Approximate values from a learned model for materials that may not exist (not calculations)

When Y2GeS (I-42d) is calculated with ML-r2SCAN+rVV10, the average lattice thermal conductivity κ_L at 300 K without isotope scattering (Boltzmann transport equation, r2SCAN) is 7 W/(m·K).

When Ca4NbZnCrN7 (C2/c) (temperature: 300) is calculated with ML-r2SCAN, the average lattice thermal conductivity κ_L at 300 K without isotope scattering (Boltzmann transport equation, r2SCAN) is 2.4 W/(m·K).

When CeSeO3Br (Pnma) (calculated at 300 K) is calculated with ML-r2SCAN, the κ_lat without phonon-isotope scattering is 1.2 W/(m·K).

When InWN3 (Pna21) (at 300 K) is calculated with ML-r2SCAN, the κ_lat without phonon-isotope scattering is 7 W/(m·K).

We ran ML-r2SCAN on Ba3La2V2Bi2O14 (P1) (temperature: 300) and found that its average lattice thermal conductivity κ_L at 300 K without isotope scattering (Boltzmann transport equation, r2SCAN) is 0.9 W/(m·K).

When LiAl3GeSb2 (Ama2) (temperature: 300) is calculated with ML-r2SCAN, the average lattice thermal conductivity κ_L at 300 K without isotope scattering (Boltzmann transport equation, r2SCAN) is 7 W/(m·K).

When Ga16Bi7PS32 (I4) (calculated at 300 K) is calculated with ML-r2SCAN+rVV10, the κ_lat without phonon-isotope scattering is 1.4 W/(m·K).

We ran ML-r2SCAN on Y3LaO6 (Ia-3) (calculated at 300 K) and found that its κ_lat without phonon-isotope scattering is 8 W/(m·K).

When In4NbB8Sb3O24 (I41/a) (calculated at 300 K) is calculated with ML-r2SCAN, the κ_lat without phonon-isotope scattering is 1.0 W/(m·K).

We ran ML-r2SCAN on Ta2Pr2O7Cl2 (C2/m) (temperature: 300) and found that its average lattice thermal conductivity κ_L at 300 K without isotope scattering (Boltzmann transport equation, r2SCAN) is 7 W/(m·K).

When W2Zn2Sm2SrN8 (P3121) (calculated at 300 K) is calculated with ML-r2SCAN, the κ_lat without phonon-isotope scattering is 2.4 W/(m·K).

We ran ML-r2SCAN+rVV10 on Ba8SbAsP2I4 (P-4) and found that its average lattice thermal conductivity κ_L at 300 K without isotope scattering (Boltzmann transport equation, r2SCAN) is 1.1 W/(m·K).

When SbB2O4(OH) (P31) (at 300 K) is calculated with ML-r2SCAN, the κ_lat without phonon-isotope scattering is 1.8 W/(m·K).

We ran ML-r2SCAN on CrGaCdS4 (Imma) (calculated at 300 K) and found that its κ_lat without phonon-isotope scattering is 5 W/(m·K).

We ran ML-r2SCAN on TaMg2GaN4 (Pmn21) (calculated at 300 K) and found that its κ_lat without phonon-isotope scattering is 47 W/(m·K).

When TiYbO3F (C2/m) (calculated at 300 K) is calculated with ML-r2SCAN, the κ_lat without phonon-isotope scattering is 5 W/(m·K).

When AlMgAsSe (Cc) (temperature: 300) is calculated with ML-r2SCAN+rVV10, the average lattice thermal conductivity κ_L at 300 K without isotope scattering (Boltzmann transport equation, r2SCAN) is 18 W/(m·K).

When YAs2PO9 (Cc) (calculated at 300 K) is calculated with ML-r2SCAN, the κ_lat without phonon-isotope scattering is 1.2 W/(m·K).

When AlOsTe (P21/c) is calculated with ML-r2SCAN+rVV10, the average lattice thermal conductivity κ_L at 300 K without isotope scattering (Boltzmann transport equation, r2SCAN) is 14 W/(m·K).

When CoMn6ScO12 (P-1) (calculated at 300 K) is calculated with ML-r2SCAN+U, the κ_lat without phonon-isotope scattering is 9 W/(m·K).

We ran ML-r2SCAN on Cs4BaSnPt2O9 (P-43n) (at 300 K) and found that its κ_lat without phonon-isotope scattering is 1.1 W/(m·K).

When Ga2Ag2TeSe3 (C2) is calculated with ML-r2SCAN+rVV10, the average lattice thermal conductivity κ_L at 300 K without isotope scattering (Boltzmann transport equation, r2SCAN) is 0.7 W/(m·K).

We ran ML-r2SCAN+U on Sr2YGaO5 (P21/c) (at 300 K) and found that its κ_lat without phonon-isotope scattering is 2.5 W/(m·K).

When ZnAlPSe (R3m) is calculated with ML-r2SCAN+rVV10, the average lattice thermal conductivity κ_L at 300 K without isotope scattering (Boltzmann transport equation, r2SCAN) is 25 W/(m·K).

When NbAsO2N2 (I41md) (temperature: 300) is calculated with ML-r2SCAN, the average lattice thermal conductivity κ_L at 300 K without isotope scattering (Boltzmann transport equation, r2SCAN) is 13 W/(m·K).

When BaBi2Si3O9(SeO3) (P21/c) (temperature: 300) is calculated with ML-r2SCAN, the average lattice thermal conductivity κ_L at 300 K without isotope scattering (Boltzmann transport equation, r2SCAN) is 1.4 W/(m·K).

When YLaSe3 (Pnma) is calculated with ML-r2SCAN+rVV10, the average lattice thermal conductivity κ_L at 300 K without isotope scattering (Boltzmann transport equation, r2SCAN) is 1.9 W/(m·K).

We ran ML-r2SCAN on Cu2CdSiTeS3 (Pmc21) (temperature: 300) and found that its average lattice thermal conductivity κ_L at 300 K without isotope scattering (Boltzmann transport equation, r2SCAN) is 2.9 W/(m·K).

When CuMgO2 (C2/m) (calculated at 300 K) is calculated with ML-r2SCAN, the κ_lat without phonon-isotope scattering is 23 W/(m·K).

We ran ML-r2SCAN on Zn4CsSbO7 (P63mc) (calculated at 300 K) and found that its κ_lat without phonon-isotope scattering is 6 W/(m·K).

We ran ML-r2SCAN+U+rVV10 on MoTaS5 (P4/n) (calculated at 300 K) and found that its κ_lat without phonon-isotope scattering is 8 W/(m·K).

When Al3TlP4 (P-43m) (temperature: 300) is calculated with ML-r2SCAN+rVV10, the average lattice thermal conductivity κ_L at 300 K without isotope scattering (Boltzmann transport equation, r2SCAN) is 22 W/(m·K).